Estimates, from a fitted model

ML-estimated fundamental gap [eV]
Cs₀.₄₂K₂.₅₈AgSn₃Se₈ 1.77
Tl₂FeO₂ 1.44
Dy3Al0.5Si0.25Sn0.75S7 2.31
Na₂Sm₂Ti₂.₅₅Mn₀.₄₅O₁₀ (space group I4/mmm) 2.90
NbO₄W 0.85
Cs₂ZnO₂ 3.82
Sr₀.₃Mg₀.₇Br₂ 6.06
GaTe₀.₉Se₀.₁ 1.57